Machine-learning estimates, not calculations

| Formula | Space group | System | Method | Result |
|---|---|---|---|---|
| ZnS | F-43m | interstitial Pt atoms with charge +1, zinc-blende | ML-estimated r2SCAN | diffusion barrier 0.44 eV |
| rhombohedral YOF | - | interstitial Na with charge +1 | ML-predicted r2SCAN | kinetic barrier to long-range diffusion 1.91 eV |
| wurtzite BeO | - | +5 state of P atom at an interstitial site | ML-predicted HSE06 | migration energy 3.65 eV |
| HfO2 | Pca21 | interstitial Au diffusion, polar orthorhombic, charge +1 | ML-estimated r2SCAN | migration barrier 1.21 eV |
| SnO | P4/nmm | S_O bound to a nearest-neighbour O vacancy [+2], tetragonal | ML-estimated r2SCAN | migration enthalpy 1.48 eV |
| GaN | - | Sc in interstitial configuration in charge state +3, wurtzite | ML-estimated HSE06 | diffusion barrier 1.71 eV |
| ZnO | P63mc | interstitial niobium diffusion, wurtzite, charge +2 | ML-estimated r2SCAN | kinetic barrier to long-range diffusion 0.97 eV |
| Al2O3 | - | -2 state of the Te_O-V_O pair, θ-phase | ML-predicted r2SCAN | migration barrier 4.51 eV |
| zinc-blende GaSb | - | substitutional B on the Ga sublattice diffusing with a Ga vacancy with charge +1 | surrogate r2SCAN | activation energy for migration 2.05 eV |
| CdTe | F-43m | +1 state of diffusing W interstitials, zinc-blende | surrogate HSE06 | long-range migration barrier 0.91 eV |
| Si | - | interstitial Zr atoms in charge state +2, diamond-cubic | ML-r2SCAN | rate-limiting migration barrier 1.79 eV |
| WC-type TaN | - | K_N bound to a nearest-neighbour N vacancy | estimated r2SCAN | migration barrier 4.28 eV |
| bulk 2H-WSe2 | P6_3/mmc, No. 194 | interstitial vanadium diffusion, net charge 0 | surrogate DFT-r2SCAN | migration barrier 1.36 eV |
| Ge | Fd-3m | P_i^+3, diamond-cubic | ML-predicted r2SCAN | hopping barrier for long-range diffusion 1.27 eV |
| BAs | F-43m | vanadium migration by the interstitial mechanism, zinc-blende, charge 0 | ML-r²SCAN | migration barrier 2.54 eV |
| SiC | P63mc | Na_Si–V_Si complex with charge -1, 4H | ML-predicted HSE06 | long-range migration barrier 4.53 eV |
| ZrO2 | P42/nmc | Sn atom at an interstitial site carrying total charge +4, tetragonal | ML-estimated r2SCAN | activation energy for migration 2.58 eV |
| GaP | F-43m | interstitial lanthanum diffusion, zinc-blende, charge +3 | ML-r2SCAN | rate-limiting migration barrier 1.58 eV |
| Y2O3 | Ia-3 | P atom at an interstitial site [+5], bixbyite | ML-estimated HSE06 | migration enthalpy 2.8 eV |
| bulk hexagonal BN | - | interstitially diffusing Ru carrying total charge 0 | ML-predicted r2SCAN | hopping barrier for long-range diffusion 0.31 eV |
| ZnTe | - | Sr on the Zn site paired with a Zn vacancy in the -2 charge state, zinc-blende | estimated r2SCAN | migration enthalpy 1.76 eV |
| anatase TiO2 | - | -3 state of Ti-site Ta with an adjacent Ti vacancy | ML-r2SCAN | migration enthalpy 2.77 eV |
| Ga2O3 | - | interstitially diffusing Ag carrying total charge +2, β-phase | ML-estimated r2SCAN | migration energy 0.29 eV |
| LiTaO3 | R3c | +4 state of mobile interstitial Sn, rhombohedral | ML-predicted r2SCAN | activation energy for migration 3.1 eV |